Surrogate-model predictions

Q: What does ML-estimated r2SCAN+rVV10 give for Cu(100) (Fm-3m)/Zr(10-10) (P6_3/mmc)?
A: The interfacial work of separation is 3.56 J/m^2.

Task: estimate the ML-estimated r2SCAN+rVV10 result for P4/mmm FeNi(001) on C2/m Nb2Se(001).
Answer: interfacial work of separation 2.25 J/m^2

Task: estimate the ML-estimated r2SCAN+rVV10 result for BiCuS2(001) (Pnma)/Au2O3(100) (Fdd2).
Answer: interfacial work of separation 1.52 J/m^2

Q: What does ML-estimated r2SCAN+rVV10 give for LiH(100) (Fm-3m)/Ge(110) (Fd-3m)?
A: The interfacial work of separation is 0.46 J/m^2.

Q: What does ML-estimated r2SCAN+rVV10 give for CuS2(100) (Pa-3)/AgLaOS(102) (P4/nmm) (remark: this method failed a lab check: work of separation)?
A: The interfacial work of separation is 0.76 J/m^2.

Q: What does ML-estimated r2SCAN+rVV10 give for PdTe(10-11) (P6_3/mmc)/Pd(110) (Fm-3m)?
A: The interfacial work of separation is 2.84 J/m^2.

Task: estimate the ML-estimated r2SCAN+rVV10 result for BN(0001) (P6_3/mmc)/NaI(100) (Fm-3m).
Answer: interfacial work of separation 0.23 J/m^2

Q: What does ML-estimated r2SCAN+rVV10 give for Pnma PtSi(011) on P4/mmm TiAl(001)?
A: The interfacial work of separation is 3.86 J/m^2.

Q: What does ML-estimated r2SCAN+rVV10 give for Im-3m K(110) on Fm-3m Pt(110)?
A: The interfacial work of separation is 1.87 J/m^2.

Q: What does ML-estimated r2SCAN+rVV10 give for TiRe(100) (Pm-3m)/K2PtCl6(100) (Fm-3m) (remark: this method failed a lab check: work of separation)?
A: The interfacial work of separation is 0.93 J/m^2.

Q: What does ML-estimated r2SCAN+rVV10 give for NiB(010) (Cmcm)/SrNbO3(010) (Pnma)?
A: The interfacial work of separation is 2.33 J/m^2.

Q: What does ML-estimated r2SCAN+rVV10 give for P63/mmc V2AlC(0001) on Fm-3m Na2Te(111) (remark: this method failed a lab check: work of separation)?
A: The interfacial work of separation is 1.16 J/m^2.